crystal  symmetry  case  functional  result
Zn3TeSe2  No. 14  for T = 300 K  ML-r2SCAN+rVV10  lattice contribution to thermal conductivity in the isotopically pure limit 6.3 W/(m K)
Cr2(SO4)3  No. 2  for T = 300 K  ML-r2SCAN+U  lattice contribution to thermal conductivity in the isotopically pure limit 1.93 W/(m K)
Sr4TeSe2S  No. 115  for T = 300 K  ML-r2SCAN+rVV10  lattice contribution to thermal conductivity in the isotopically pure limit 5.2 W/(m K)
GdLuScNbO7  C2/c  -  ML-r2SCAN  r2SCAN-BTE orientationally averaged lattice thermal conductivity at 300 K in the isotopically pure limit 2.44 W/(m K)
Na4NiO4  No. 2  for T = 300 K  ML-r2SCAN  lattice contribution to thermal conductivity in the isotopically pure limit 2.68 W/(m K)
ZnAlPO  No. 160  for T = 300 K  ML-r2SCAN  lattice contribution to thermal conductivity in the isotopically pure limit 15.0 W/(m K)
CsFe7Ge2O15  I41/a  at 300 K  ML-r2SCAN+U  lattice contribution to thermal conductivity in the isotopically pure limit 4.8 W/(m K)
CdSc2Se4  Fd-3m  at 300 K  ML-r2SCAN  lattice contribution to thermal conductivity in the isotopically pure limit 4.6 W/(m K)